The (010) surface of RbGdMgTe3 (Cmcm) was studied in ML-r2SCAN+rVV10, where its ionisation energy equals 3.55 eV.

Lu8Hf6O23 (No. 1) was studied in ML-DFT (r2SCAN), where its electronic part of the relative permittivity (ε_el) equals 4.51.

Within ML-r2SCAN+U, ZrS3O8 (No. 174) is found to have a shear elastic modulus of 19.3 GPa.

Li3InO3 (No. 14) was studied in ML-DFT (r2SCAN), where its static dielectric constant ε_0 equals 10.3.

4H SiC(11-20) contacted by TaAs2(100) was studied in ML-r2SCAN+rVV10 with HSE06 band edges (remark: this method failed a lab check), where its Schottky barrier height for electrons equals 1.50 eV.

Within ML-DFT (r2SCAN), Ag2ZnGeS4 (No. 82) is found to have a static dielectric constant ε_0 of 9.1.

Ca2Zn2As2CN2 (P-3m1) was studied in ML-r2SCAN, quasi-harmonic to first order, where its r²SCAN orientation-averaged coefficient of linear thermal expansion at room temperature equals 11.9 ppm/K.

Within ML-HSE06 with spin–orbit coupling, an InP/In0.3125Al0.6875As heterostructure on a (110) GaAs substrate (remark: this method failed a lab check) is found to have a valence band discontinuity ΔE_v (positive if higher in the first layer) of -0.04 eV.

Within ML-hybrid DFT (HSE06), ordered Cs1.8Rb1.2VF8 (No. 156) is found to have an electronic part of the relative permittivity (ε_el) of 2.17.

Within ML-r2SCAN+rVV10, Cs5V2Se6 (No. 1) (temperature: 300) is found to have a direction-averaged phonon thermal conductivity of the isotopically pure crystal at room temperature from the Boltzmann transport equation with r2SCAN of 0.308 W/(m·K).

GeSiZnAlOx glass (Ge:Si:Zn:Al = 78:13:6:3) was studied in ML-r2SCAN+rVV10 (remark: a learned potential made the glass), where its formation energy relative to the pure elements equals -1.90 eV per atom.

Within ML-DFT (r2SCAN), Nd8P3S4 (No. 12) is found to have an electrical resistivity at 300 K of 41.0 micro-ohm cm.

VIr on InAs(001) was studied in ML-r2SCAN with HSE06 band edges (remark: this method failed a lab check), where its Schottky barrier height for electrons equals -0.32 eV.

Within ML-r2SCAN with HSE06's shift, Al-Hf-O-N glass (cation ratio Al:Hf = 71:29, N/(N+O) = 0.49) (remark: a learned potential made the glass; this method failed a lab check) is found to have an estimated Tauc gap of 3.95 eV.

a PbTiO3/BaZr0.75Ti0.25O3 heterostructure on a (001) LSAT substrate was studied in an ML model of a dielectric-dependent hybrid with spin–orbit coupling (remark: this method failed a lab check), where its conduction band discontinuity ΔE_c (positive if higher in the second layer) equals 0.65 eV.

Li2CoSiO4 (Pna21) was studied in ML-r2SCAN+U and HSE06, where its static dielectric constant ε_0 equals 6.04.

A neutral Mo vacancy in As2Mo3O12 (P-421m) (Mo-rich) was studied in ML-DFT (r2SCAN), where its formation energy equals 9.85 eV.

Within ML-r2SCAN+rVV10, Vac_{Tl}× in Cs2TlBiSe3 (No. 198) (Tl-rich limit) is found to have a formation energy of 1.72 eV.

S on Zn's site in CdZn3S4 (P-4m2) was studied in ML-r2SCAN+rVV10 with HSE06 band edges (remark: further charges may be stable), where its (1+/0) donor level above the valence band equals 0.66 eV.

Within ML-DFT (r2SCAN), amorphous SiO2/HfO2 with a mixed-oxide dipole layer (50% Lu, 50% Nd) (remark: a learned potential made the glass; this method failed a lab check; the HfO2 is largely crystalline) is found to have a threshold voltage shift of -0.416 V.

FeCuC (R-3m) was studied in ML-DFT (r2SCAN), where its plasma frequency equals 2.95 eV.

Within an ML model of the study of adsorption in HSE06 (starting from r2SCAN+rVV10's structures), Co6CuIn5(130) surface (No. 65) is found to have a DFT-HSE06 adsorption energy of atomic sulfur of -1.88 eV.

P42/mnm NiF2(100) on Pm-3m HoMg(100) was studied in ML-r2SCAN+rVV10 (remark: this method failed a lab check), where its interfacial work of separation equals 3.41 J/m^2.

BaCuTi2O6 (No. 5) was studied in ML-DD-r2SCANH with spin-orbit coupling, where its estimated band-gap energy equals 3.74 eV.